Machine-learning estimates, not calculations

When Ta at a site normally held by Al adjacent to Zr on the Al sublattice in alpha-Al2O3 (space group R-3c) is calculated with ML-predicted HSE06, the neutral-state association energy is 1.52 eV.